Machine-learning estimates, not calculations

zinc-blende AlAs (F-43m), Sr on Al's site next to interstitial Cl by ML-HSE06 => pairing energy (neutral defects, isolated defects minus complex) 1.79 eV
aluminium nitride, defect pair of the Cr interstitial and the vanadium interstitial by ML-predicted HSE06 => pairing energy (neutral defects, isolated defects minus complex) 1.32 eV
corundum (aluminum(III) oxide), (Fe_{Al} + Te_{O}) complex by estimated HSE06 => pairing energy (Fe_{Al}^{×} + Te_{O}^{••} ⇌ (Fe_{Al}–Te_{O})^{••}, isolated defects minus complex) 1.22 eV
CuAu-I ordered InGaAs2, (Mo_{In} + Te_{As}) complex, compositionally ordered alloy by estimated HSE06 => pairing energy (Fermi level at the valence band maximum, isolated defects minus complex) -0.2 eV